Surrogate-model predictions

formula	method	remark	result
orthorhombic PdGe(101)/cubic C(110)	surrogate r2SCAN+rVV10	this method failed a lab check: work of separation	work per unit area to separate the interface into two free surfaces 3.34 J m⁻²
R-3m Ba3P2O8(0001) on P-3m1 MgI2(0001)	surrogate r2SCAN+rVV10	-	work per unit area to separate the interface into two free surfaces 0.22 J m⁻²
Pnma SrCaSi(001) on P42/mnm SnO2(100)	surrogate r2SCAN+rVV10	-	work per unit area to separate the interface into two free surfaces 2.21 J m⁻²
trigonal CaMg<sub>2</sub>Sb<sub>2</sub>(0001)/hexagonal BeO(0001)B	surrogate r2SCAN+rVV10	-	work per unit area to separate the interface into two free surfaces 1.13 J m⁻²
AgMg(110)/LaOCl(001) (matlockite structure) interface	surrogate r2SCAN+rVV10	this method failed a lab check: a work of adhesion's change between two substrates	reversible work per unit area to separate the interface into two free surfaces 0.34 J m⁻²
tetragonal Pb<sub>2</sub>ZrTiO<sub>6</sub>(100) [perovskite (110)]/brownmillerite Ba<sub>2</sub>In<sub>2</sub>O<sub>5</sub>(100)	surrogate r2SCAN+rVV10	-	work per unit area to separate the interface into two free surfaces 1.9 J m⁻²
P63/mmc Hf3Al3C5(0001) on Fm-3m PaAs(100)	surrogate r2SCAN+rVV10	-	work per unit area to separate the interface into two free surfaces 2.03 J m⁻²
orthorhombic PtSi(011)/cubic ZnSe(110)	surrogate r2SCAN+rVV10	this method failed a lab check: work of separation	work per unit area to separate the interface into two free surfaces 0.95 J m⁻²
tetragonal Mo<sub>2</sub>B(001)/cubic Mo<sub>3</sub>Ga(100)	surrogate r2SCAN+rVV10	-	work per unit area to separate the interface into two free surfaces 5.13 J m⁻²
V(110)/TiB(101) (FeB structure) interface	surrogate r2SCAN+rVV10	this method has passed no lab check, and failed one on pairs that react	reversible work per unit area to separate the interface into two free surfaces 5.06 J m⁻²
cubic PtAl(100)/cubic NaF(100)	surrogate r2SCAN+rVV10	this method failed a lab check: work of separation	work per unit area to separate the interface into two free surfaces 0.6 J m⁻²
Pnma Pt3Ge2(101) on Pnma Ni2Si(100)	surrogate r2SCAN+rVV10	-	work per unit area to separate the interface into two free surfaces 3.01 J m⁻²